Within ML-r²SCAN, Rh3Si5SrTm (C2/m) is found to have an absorption cross section per particle volume (C_abs/V) for a small sphere immersed in water, 700 to 1350 nm of 6.14 μm²/μm³.
Ba2Cu3FeGa7Hg (R3m) was studied in ML-r²SCAN, where its absorption cross section per particle volume (C_abs/V) for a small sphere immersed in water, 700 to 1350 nm equals 4.63 μm²/μm³.
Bi21Cu2La14NiScSn28 (Pm) was studied in ML-r²SCAN, where its absorption cross section per particle volume (C_abs/V) for a small sphere immersed in water, 700 to 1350 nm equals 3.89 μm²/μm³.
Pt8Ag (Immm) was studied in ML-r²SCAN, where its absorption cross section per particle volume (C_abs/V) for a small sphere immersed in water, 700 to 1350 nm equals 2.08 μm²/μm³.
Within ML-r²SCAN, FePdSi4 (P4/mmm) is found to have an absorption cross section per particle volume (C_abs/V) for a small sphere immersed in water, 700 to 1350 nm of 5.63 μm²/μm³.
Ba2IrSn (R3m) was studied in ML-r2SCAN+rVV10, where its absorption cross section per particle volume (C_abs/V) for a small sphere immersed in water, 700 to 1350 nm equals 8.8 μm²/μm³.
Ca3Ga10Mg2Nb6W4 (P4/mbm) was studied in ML-r²SCAN, where its absorption cross section per particle volume (C_abs/V) for a small sphere immersed in water, 700 to 1350 nm equals 4.35 μm²/μm³.
Within ML-r²SCAN, Li5SnSb3 (Cmmm) is found to have an absorption cross section per particle volume (C_abs/V) for a small sphere immersed in water, 700 to 1350 nm of 5.83 μm²/μm³.
Cu6N (R-3m) was studied in ML-r²SCAN, where its absorption cross section per particle volume (C_abs/V) for a small sphere immersed in water, 700 to 1350 nm equals 7.05 μm²/μm³.
Within ML-r²SCAN, Ca2BeGe2 (Immm) is found to have an absorption cross section per particle volume (C_abs/V) for a small sphere immersed in water, 700 to 1350 nm of 5.05 μm²/μm³.
Ag2Cu6GaIn2Sr12 (C2/c) was studied in ML-r²SCAN, where its absorption cross section per particle volume (C_abs/V) for a small sphere immersed in water, 700 to 1350 nm equals 7.13 μm²/μm³.
Within ML-r²SCAN, MgHf4Zr4 (I4/mmm) is found to have an absorption cross section per particle volume (C_abs/V) for a small sphere immersed in water, 700 to 1350 nm of 4.34 μm²/μm³.
Within ML-r²SCAN, CuGa2Ir (Cmme) is found to have an absorption cross section per particle volume (C_abs/V) for a small sphere immersed in water, 700 to 1350 nm of 1.99 μm²/μm³.
Within ML-r2SCAN+rVV10, Ce15Gd5In4S16 (I4/m) is found to have an absorption cross section per particle volume (C_abs/V) for a small sphere immersed in water, 700 to 1350 nm of 8.8 μm²/μm³.
InScZn4 (Immm) was studied in ML-r²SCAN, where its absorption cross section per particle volume (C_abs/V) for a small sphere immersed in water, 700 to 1350 nm equals 4.06 μm²/μm³.
Ir6PtZn (P4/mmm) was studied in ML-r²SCAN, where its absorption cross section per particle volume (C_abs/V) for a small sphere immersed in water, 700 to 1350 nm equals 1.96 μm²/μm³.
Within ML-r²SCAN, La4Ag3Ni2 (P2/m) is found to have an absorption cross section per particle volume (C_abs/V) for a small sphere immersed in water, 700 to 1350 nm of 5.90 μm²/μm³.
Within ML-r²SCAN, CoSi3 (P6_3/mmc) is found to have an absorption cross section per particle volume (C_abs/V) for a small sphere immersed in water, 700 to 1350 nm of 4.50 μm²/μm³.
Ga3Ge4SnSr2 (P-4m2) was studied in ML-r²SCAN, where its absorption cross section per particle volume (C_abs/V) for a small sphere immersed in water, 700 to 1350 nm equals 4.54 μm²/μm³.
Within ML-r²SCAN, Cu2TiZn3 (P4/mmm) is found to have an absorption cross section per particle volume (C_abs/V) for a small sphere immersed in water, 700 to 1350 nm of 4.44 μm²/μm³.
Within ML-r²SCAN, Ga3Hf4Mg (P4/mmm) is found to have an absorption cross section per particle volume (C_abs/V) for a small sphere immersed in water, 700 to 1350 nm of 5.24 μm²/μm³.
Within ML-r2SCAN+rVV10, Ni2Te2Zn (P6_3/mmc) is found to have an absorption cross section per particle volume (C_abs/V) for a small sphere immersed in water, 700 to 1350 nm of 7.67 μm²/μm³.
Within ML-r2SCAN+rVV10, Ca3Pt4Sb4 (Immm) is found to have an absorption cross section per particle volume (C_abs/V) for a small sphere immersed in water, 700 to 1350 nm of 8.08 μm²/μm³.
Within ML-r²SCAN, BiCu4Pd (F-43m) is found to have an absorption cross section per particle volume (C_abs/V) for a small sphere immersed in water, 700 to 1350 nm of 4.13 μm²/μm³.